{"compound": "GaN with an amorphous Ge₀.₉Lu₀.₁O₁.₉₅ overlayer", "method": "ML-r²SCAN with hybrid band edges", "remark": "a learned potential made the glass; this method failed a lab check", "electron barrier [eV]": 0.97}
{"compound": "Ge with an amorphous Si₂Y₂O₇ overlayer", "method": "ML-r²SCAN with hybrid band edges", "remark": "a learned potential made the glass; this method failed a lab check", "electron barrier [eV]": 3.40}
{"compound": "amorphous Hf0.5Zr0.5O1.71N0.19 on 4H-SiC", "method": "ML-r²SCAN with hybrid band edges", "remark": "a learned potential made the glass; this method failed a lab check", "electron barrier [eV]": 0.29}
{"compound": "amorphous Tm0.6Si0.4O1.7 on monolayer MoS2", "method": "ML-r²SCAN with hybrid band edges", "remark": "a learned potential made the glass; this method failed a lab check; 4f levels left out", "electron barrier [eV]": 3.02}
{"compound": "4H-SiC with an amorphous Sm₂Zn₂O₅ overlayer", "method": "ML-r²SCAN with hybrid band edges", "remark": "a learned potential made the glass; this method failed a lab check; 4f levels left out", "electron barrier [eV]": -0.92}
{"compound": "GaN with an amorphous Ta₀.₈Nb₀.₂O₁.₅₂N₀.₆₅ overlayer", "method": "ML-r²SCAN with hybrid band edges", "remark": "a learned potential made the glass; this method failed a lab check", "electron barrier [eV]": 0.44}
{"compound": "Si with an amorphous Si₀.₉Y₀.₁O₁.₉₅ overlayer", "method": "ML-r²SCAN with hybrid band edges", "remark": "a learned potential made the glass; this method failed a lab check", "electron barrier [eV]": 2.86}
{"compound": "amorphous Nb0.6Hf0.4O2.3 on GaAs", "method": "ML-r²SCAN with hybrid band edges", "remark": "a learned potential made the glass; this method failed a lab check", "electron barrier [eV]": 0.87}
{"compound": "Ge with an amorphous Ti₀.₆Nb₀.₄O₂.₂ overlayer", "method": "ML-r²SCAN with hybrid band edges", "remark": "a learned potential made the glass; this method failed a lab check", "electron barrier [eV]": 1.09}
{"compound": "InP with an amorphous AlSmO₃ overlayer", "method": "ML-r²SCAN with hybrid band edges", "remark": "a learned potential made the glass; this method failed a lab check; 4f levels left out", "electron barrier [eV]": 2.66}
{"compound": "GaSb with an amorphous SiYO₄ overlayer", "method": "ML-r²SCAN with hybrid band edges", "remark": "a learned potential made the glass; this method failed a lab check", "electron barrier [eV]": 2.96}
{"compound": "4H-SiC with an amorphous Ca₀.₈La₀.₂O₁.₁ overlayer", "method": "ML-r²SCAN with hybrid band edges", "remark": "a learned potential made the glass; this method failed a lab check", "electron barrier [eV]": -0.56}